MgIrRh$_3$S$_7$ [Pmma] | ML-r²SCAN (remark: without LO-TO splitting) | highest Γ-point phonon frequency: 432 1/cm